Learned estimates of DFT results for possibly hypothetical materials

HfZrMnSi2 (C2/m)
functional: ML-r2SCAN
estimated energy band gap: 0.00 eV

Mg14CaBS16 (No. 8)
functional: ML-r2SCANh
estimated energy band gap: 1.68 eV

Pt6BSc2 (No. 12)
functional: ML-r2SCAN
estimated energy band gap: 0.00 eV

IrRb2Te3O12 (No. 12)
functional: ML-r2SCAN
estimated energy band gap: 0.25 eV